Estimated by a model fitted to DFT

4H-silicon carbide (P6<sub>3</sub>mc, no. 186), Te-P pair (Te<sub>C</sub>–P<sub>C</sub>) by ML-predicted hybrid DFT (HSE06) => binding energy of the complex for P<sub>C</sub>[+] + Te<sub>C</sub>[2+] -> (P<sub>C</sub>-Te<sub>C</sub>)[3+] (positive = bound) -0.91 eV
diamond cubic silicon, Cr-P pair (Cr<sub>i</sub>–P<sub>Si</sub>) by ML-hybrid DFT (HSE06) (remark: shallow levels aren't counted) => (2+/+) defect level above the top of the valence band 0.57 eV
monoclinic zirconia, Ti-Ba pair (Ti<sub>Zr</sub>–Ba<sub>Zr</sub>) by ML-estimated hybrid DFT (HSE06) => binding energy of the complex for Ba<sub>Zr</sub>[2−] + Ti<sub>Zr</sub>[−] -> (Ba<sub>Zr</sub>-Ti<sub>Zr</sub>)[3−] (positive = bound) 0 eV
beta-Ga2O3 (C2/m), interstitial Mn next to interstitial Mn by ML-hybrid DFT (HSE06) => binding energy of the complex for Mn<sub>i</sub>[0] + Mn<sub>i</sub>[+] -> (Mn<sub>i</sub>-Mn<sub>i</sub>)[+] (positive = bound) 0.66 eV
wurtzite AlN (P63mc), As on N's site next to Ca on Al's site by estimated hybrid DFT (HSE06) => binding energy of the complex for neutral pair from neutral constituents (positive = bound) 1.04 eV
α-quartz SiO2 (P3221), Ga on Si's site next to Se on O's site by ML-predicted hybrid DFT (HSE06) => binding energy of the complex for Ga<sub>Si</sub>[+] + Se<sub>O</sub>[2+] -> (Ga<sub>Si</sub>-Se<sub>O</sub>)[3+] (positive = bound) 4.37 eV
sapphire (alumina), defect pair of interstitial vanadium and an O self-interstitial by ML-hybrid DFT (HSE06) => binding energy of the complex for O<sub>i</sub>[0] + vanadium<sub>i</sub>[3+] -> (O<sub>i</sub>-vanadium<sub>i</sub>)[3+] (positive = bound) 0.58 eV
rutile titanium dioxide (P4<sub>2</sub>/mnm, no. 136), V<sub>Ti</sub>-mediated Ta<sub>Ti</sub> diffusion, triply negative by estimated DFT (r2SCAN) => migration barrier 2.41 eV
rutile germanium dioxide (P4<sub>2</sub>/mnm, no. 136), W diffusing interstitially, doubly positive by ML-estimated DFT (r2SCAN) => migration barrier 2.03 eV
cubic scandium oxide, Mg-Lu pair (Mg<sub>Sc</sub>–Lu<sub>Sc</sub>) by estimated hybrid DFT (HSE06) (remark: shallow levels aren't counted) => (0/−) defect level above the top of the valence band 0.75 eV
HfSiO4 (I41/amd), Cu on Si's site next to interstitial Hf by surrogate hybrid DFT (HSE06) => binding energy of the complex for neutral pair from neutral constituents (positive = bound) 11.79 eV
C (carbon) (Fd-3m, no. 227), N-vacancy pair (N<sub>i</sub>–V<sub>C</sub>) by ML-predicted hybrid DFT (HSE06) (remark: shallow levels aren't counted) => (−/2−) defect level above the top of the valence band 4.64 eV